Machine-learning estimates for real and hypothetical materials:

Calculations on Ta2Au (Fmmm) with ML-r²SCAN yield a bulk modulus B0 of 207 GPa.